Learned estimates of DFT results for possibly hypothetical materials (not first-principles results)

Formula; Symmetry; Method; Reflectance at the dip minimum [%]
Zr₁₆Sc₈BSb₈C₇; No. 157; ML-r2SCAN meta-GGA; 39.8
Ca6Pd; Cmcm; ML-r2SCAN meta-GGA; 45.3
Ba₃In₂Ga₂Ge₄; No. 164; ML-r2SCAN meta-GGA; 41.6
Ag₂Cu₃Te₃Se₂; No. 139; ML-r2SCAN+rVV10; 15.5
Mn₄Ge₅Si₂; No. 10; ML-r2SCAN meta-GGA; 49.5
Nb₂PdGa₃; No. 194; ML-r2SCAN meta-GGA; 48.2
La₄PbSeS₂; No. 10; ML-r2SCAN+rVV10; 26.4
LaZr3Rh4; R-3m; ML-r2SCAN meta-GGA; 42.7
Nd₃Al₂Sb₃Te₄Pd₅; No. 63; ML-r2SCAN+rVV10; 40.6
Mg₂Pd₃Al₅; No. 36; ML-r2SCAN meta-GGA; 57.3
YNb2Ge2Pt; Amm2; ML-r2SCAN meta-GGA; 46.8
Y₄SnSbS₂; No. 10; ML-r2SCAN+rVV10; 33.4
Ni₅AgAl₆; No. 70; ML-r2SCAN meta-GGA; 32.7
Cu₂Au₂Ir; No. 42; ML-r2SCAN meta-GGA; 57.6
SnAu₂ZnSc; No. 119; ML-r2SCAN meta-GGA; 55.4
SrCuAu; No. 187; ML-r2SCAN meta-GGA; 43.1
FeNi₈B₁₂Ir₃; No. 12; ML-r2SCAN meta-GGA; 46.1
La3SnN; Pm-3m; ML-r2SCAN meta-GGA; 37.2
SmPdGa₃; No. 119; ML-r2SCAN meta-GGA; 47.0
La₅AsTe₄; No. 139; ML-r2SCAN+rVV10; 14.9
Sc₅V₆W; No. 71; ML-r2SCAN meta-GGA; 46.9
Sr₅NiTe₄; No. 139; ML-r2SCAN+rVV10; 17.3
Ba₃Mg₃CdIn₃Rh₁₁; No. 189; ML-r2SCAN meta-GGA; 48.3
Mg₈Ni₂Au; No. 8; ML-r2SCAN meta-GGA; 66.6